# ML estimates for real and hypothetical materials (not calculations)

Compound  Space group  Method  Cohesive energy [eV/atom]
tetragonal Al2 Cu1 Sr5  I4/mmm  ML-DFT-r2SCAN  2.52
orthorhombic Al4 N3  Cmmm  ML-DFT-r2SCAN  5.31